Surrogate-model predictions

At the ML-estimated r2SCAN+rVV10 level, C2/c BiVO4(010) on P63/mmc WSe2(0001) shows a work of interfacial separation of 0.3 J/m².
According to ML-estimated r2SCAN+rVV10, MnPt(110) (P4/mmm) deposited on Pt2Si(112) (I4/mmm) has a work of interfacial separation of 3.5 J/m².
At the ML-estimated r2SCAN+rVV10 level, LiZn(100) (Fd-3m) deposited on Cu(110) (Fm-3m) shows a work of interfacial separation of 2.5 J/m².
According to ML-estimated r2SCAN+rVV10, TbVO4(100) (I41/amd) deposited on Cs2O(0001) (R-3m) has a work of interfacial separation of 0.5 J/m².
According to ML-estimated r2SCAN+rVV10, BaTe2(112) (I4/mcm) deposited on CaO(100) (Fm-3m) has a work of interfacial separation of 0.5 J/m².
At the ML-estimated r2SCAN+rVV10 level, YB2(10-11) (P6/mmm) deposited on Ta2C(0001) (P-3m1) shows a work of interfacial separation of 3.8 J/m².
At the ML-estimated r2SCAN+rVV10 level, Mg(0001) (P63/mmc) deposited on In(101) (I4/mmm) shows a work of interfacial separation of 1.1 J/m².
According to ML-estimated r2SCAN+rVV10, NaCl(100) (Fm-3m) deposited on RbNdSe2(10-11) (R-3m) has a work of interfacial separation of 0.2 J/m².
At the ML-estimated r2SCAN+rVV10 level, Pm-3n W(100) on F-43m BeTe(100) (remark: this method failed a lab check: work of separation) shows a work of interfacial separation of 2.4 J/m².
According to ML-estimated r2SCAN+rVV10, ScAs(100) (Fm-3m) deposited on Sb2S3(101) (Pnma) (remark: this method failed a lab check: work of separation) has a work of interfacial separation of 1 J/m².
According to ML-estimated r2SCAN+rVV10, Ru7B3(0001) (P63mc) deposited on Nb3B4(001) (Immm) has a work of interfacial separation of 5.3 J/m².
According to ML-estimated r2SCAN+rVV10, Im-3m Na(100) on P63/mmc MoS2(0001) (remark: this method failed a lab check: work of separation) has a work of interfacial separation of 0.7 J/m².
At the ML-estimated r2SCAN+rVV10 level, Fm-3m Pd(110) on Fm-3m Ba2MgWO6(110) (remark: this method failed a lab check: work of separation) shows a work of interfacial separation of 1.4 J/m².
At the ML-estimated r2SCAN+rVV10 level, TbZn(110) (Pm-3m) deposited on V3B4(001) (Immm) shows a work of interfacial separation of 3.6 J/m².
According to ML-estimated r2SCAN+rVV10, Fm-3m Pb(111) on Pm-3n Nb3Pt(111) has a work of interfacial separation of 2.6 J/m².
At the ML-estimated r2SCAN+rVV10 level, CaMg2Bi2(0001) (P-3m1) deposited on SrSnO3(010) (Pnma) shows a work of interfacial separation of 2.1 J/m².